Predictions of a model fitted to DFT for known or invented materials:

We ran ML-r²SCAN+U on NiK2As2O7 [P-42_1m] and found that its elastic tensor component C13 is 28 GPa.
We ran ML-DFT (r2SCAN) on Ga9Ge2BiAs6 [Imm2] and found that its color coordinate L* is 69.4.
We ran ML-DFT (r2SCAN) on LaGeO2N [Pnma] (at 300 K) and found that its κL along c is 4.2 W/mK.
We ran ML-DFT (r2SCAN) on SnRuLi2N [P4/mmm] and found that its interband imaginary permittivity ε″ at 0.5 eV is 42.3.
When substitutional Mg on the Y site (Mg_{Y}) in zircon-type VYO4 (in the growth that favours it most) is calculated with ML-r²SCAN with HSE06 band edges (remark: further charges may be stable), the charge-state -1 formation energy (EF at the VB maximum) is 3.73 eV.
We ran ML-r²SCAN+rVV10 on Cd2ZnMgTe4 [Pmc2_1] and found that its elastic tensor component C44 is 12.8 GPa.
When Ba2GeZnSn2 [P-6m2] is calculated with ML-DFT (r2SCAN), the elastic tensor component C33 is 63 GPa.
We ran ML-DFT (r2SCAN) on Sb4MoTe4 [I4/m] and found that its cohesive energy is 2.84 eV per atom.